Values estimated by a neural network for materials that may not exist:

When a vacant O site (Va(O)) in SrCa2Si3O9 (space group P-1) is calculated with ML-HSE06 hybrid DFT (remark: further charges may be stable), the ε(0/-) − Ev is 6.5 eV.
When vanadium at the Si position in Ba2SiSe4 (space group P21/m) is calculated with ML-HSE06 hybrid DFT (remark: further charges may be stable), the ε(0/-) − Ev is 1.5 eV.
We ran ML-r2SCAN with HSE06 band edges on Mg on La's site in Ba2LaTaO6 (space group P21/c) (remark: further charges may be stable) and found that its ε(0/-) − Ev is 1.0 eV.
We ran ML-HSE06 hybrid DFT on a vacant Ag site (Va(Ag)) in Ag2Al2SeS3 (space group C2) (remark: further charges may be stable) and found that its ε(0/-) − Ev is 0.3 eV.
We ran ML-r2SCAN with HSE06 band edges on Nb at the Mo position (Nb(Mo)) in Y2Mo3O12 (space group Pba2) (remark: further charges may be stable) and found that its ε(0/-) − Ev is 1.5 eV.
We ran ML-DD-RSH-CAM on Ti at the Nb position (Ti(Nb)) in Cu3NbS4 (space group P-43m) (remark: further charges may be stable) and found that its ε(0/-) − Ev is 0.8 eV.
When a Ga antisite on the As site (Ga(As)) in K3GaAs2 (space group P-1) is calculated with ML-DD-RSH-CAM (remark: further charges may be stable), the ε(0/-) − Ev is 1.0 eV.
When S vacancy in LiAgPa2S6 (space group R3) is calculated with ML-HSE06 hybrid DFT (remark: further charges may be stable), the ε(0/-) − Ev is 1.9 eV.
We ran ML-r2SCAN with HSE06 band edges on K at the Ba position (K(Ba)) in BaNi2SnS4 (space group P3121) (remark: further charges may be stable) and found that its ε(0/-) − Ev is 0.1 eV.
When As on Te's site in TeO2 (space group P212121) is calculated with ML-DD-RSH-CAM (remark: further charges may be stable), the ε(0/-) − Ev is 1.7 eV.
When interstitial H in Ba2TiSi2O8 (space group P4bm) is calculated with ML-HSE06 hybrid DFT (remark: further charges may be stable), the ε(0/-) − Ev is 4.9 eV.
We ran ML-r2SCAN with HSE06 band edges on In on Ge's site in BaBeInGeH3 (space group P-1) (remark: further charges may be stable) and found that its ε(0/-) − Ev is 0.5 eV.
When In at the Bi position (In(Bi)) in BiI3 (space group R-3) is calculated with ML-r2SCAN+rVV10 with HSE06 band edges (remark: further charges may be stable), the ε(0/-) − Ev is 2.4 eV.
We ran ML-r2SCAN with HSE06 band edges on K at the Ba position (K(Ba)) in BaTeO4 (space group P21/c) (remark: further charges may be stable) and found that its ε(0/-) − Ev is 1.3 eV.
When Re at the W position (Re(W)) in WTe2 (space group P63/mmc) is calculated with ML-r2SCAN+rVV10 with HSE06 band edges (remark: further charges may be stable), the ε(0/-) − Ev is 1.2 eV.
When a vacant F site (Va(F)) in YOF (space group R-3m) is calculated with ML-r2SCAN with HSE06 band edges (remark: further charges may be stable), the ε(0/-) − Ev is 5.7 eV.